Estimated by a model fitted to DFT

Formula	Symmetry	System	Functional	Remark	Result
cubic diamond (carbon)	-	interstitial chlorine atom neighboring a native carbon interstitial	ML-HSE06	shallow levels aren't counted	transition level above valence band (0/-1) 3.82 eV
α-quartz GeO2	P3121	K on Ge's site next to interstitial Cr	ML-HSE06	shallow levels aren't counted	transition level above valence band (+1/0) 1.89 eV
3C-carborundum	F-43m, cubic	antimony-for-silicon substitution neighboring a beryllium-for-carbon substitution	ML-estimated HSE06	shallow levels aren't counted	transition level above valence band (0/-1) 0.99 eV
monoclinic gallium sesquioxide	-	interstitial copper atom neighboring a gallium monovacancy	ML-HSE06	shallow levels aren't counted	transition level above valence band (0/-1) 1.97 eV
gallium monoarsenide	-	molybdenum-for-gallium substitution neighboring a fluorine-for-arsenic substitution	ML-estimated HSE06	shallow levels aren't counted	transition level above valence band (+2/+1) 0.27 eV
monoclinic hafnium(IV) oxide	P2_1/c, monoclinic	zirconium-for-hafnium substitution neighboring a niobium-for-hafnium substitution	estimated HSE06	shallow levels aren't counted	transition level above valence band (0/-1) 4.5 eV
rhombohedral lanthanum aluminium oxide	R-3c, rhombohedral	manganese-for-aluminum substitution neighboring a carbon-for-oxygen substitution	ML-estimated HSE06	shallow levels aren't counted	transition level above valence band (+5/+4) 1.85 eV
corundum (aluminum(III) oxide)	-	carbon-for-oxygen substitution neighboring a boron-for-aluminum substitution	estimated HSE06	shallow levels aren't counted	transition level above valence band (0/-1) 3.94 eV
bixbyite diindium trioxide	-	rhenium-for-indium substitution neighboring a hafnium-for-indium substitution	ML-predicted HSE06	shallow levels aren't counted	transition level above valence band (+2/+1) 2.5 eV
CuAu-I ordered InGaAs2	P-4m2	Ni on In's site next to a vacancy of In, an ordered alloy	ML-predicted HSE06	shallow levels aren't counted	transition level above valence band (+1/0) 0.01 eV
2H-moly disulfide	-	interstitial lithium atom neighboring an interstitial carbon atom	surrogate HSE06	shallow levels aren't counted	transition level above valence band (+1/0) 0.81 eV
beta-trisilicon tetranitride	-	lithium-for-silicon substitution neighboring a germanium-for-silicon substitution	ML-HSE06	shallow levels aren't counted	transition level above valence band (-2/-3) 2.55 eV
wurtzite ZnO	P63mc	P on Zn's site next to a vacancy of Zn	ML-predicted HSE06	shallow levels aren't counted	transition level above valence band (+2/+1) 0.2 eV
rutile tin(IV) oxide	-	interstitial hydrogen atom neighboring an interstitial cobalt atom	ML-HSE06	shallow levels aren't counted	transition level above valence band (+4/+3) 0.22 eV
gallium mononitride	-	nitrogen monovacancy neighboring a lanthanum-for-gallium substitution	ML-HSE06	shallow levels aren't counted	transition level above valence band (+1/0) 2.77 eV
h-BN	P63/mmc	vacancy of B next to interstitial Mn	ML-HSE06	shallow levels aren't counted	transition level above valence band (0/-1) 3.07 eV